1. BaTiO₃ (barium titanate) (R-3), O vacancy diffusion, ion charge: -2, path: the easiest: ML-r²SCAN on a learned potential's paths migration barrier 0.5 eV
2. ordered Sn₀.₈Ge₀.₂S (I4): ML-hybrid DFT (HSE06) electronic permittivity 22
3. GeV₄Se₈ (I-4m2): ML-DFT (r2SCAN) shear modulus 35 GPa
4. Pt₃Sn (111)/Y-ended aluminium diboride-type YB₂ (0001) stack: ML-r²SCAN+rVV10 (remark: this method failed a lab check) work of separation 4.1 J/m²
5. ordered Sr₀.₅Ca₀.₅Au₂Zn(01-15) surface (R-3m): ML-DFT (r2SCAN) adsorption energy of H by r2SCAN -0.1 eV
6. CuCo₂SiO₅ (C2/m): ML-HSE06, on the structure from r²SCAN+U electronic permittivity 3.6
7. FeIn3 (P42/mnm): ML-DFT (r2SCAN) shear modulus 44 GPa
8. PrSc₃ (Fm-3m): ML-DFT (r2SCAN) mean linear thermal expansion at 300 K 11 ppm/K